* GdCuOSe [P4/nmm]: ML-r2SCAN+rVV10 isotopically pure average lattice thermal conductivity at 300 K (r2SCAN, BTE) 2.28 W m⁻¹ K⁻¹
* Ga₂BiP [P-4m2, tetragonal]: ML-r2SCAN+rVV10 predicted band gap 0.00 eV
* MgAg2GeTe2Se3 [C2]: ML-HSE06+D3 predicted band gap 0.98 eV
* (0001)-oriented BaSrNI surface [R-3m, rhombohedral]: ML-r2SCAN+rVV10 E_vac − E_VBM 5.40 eV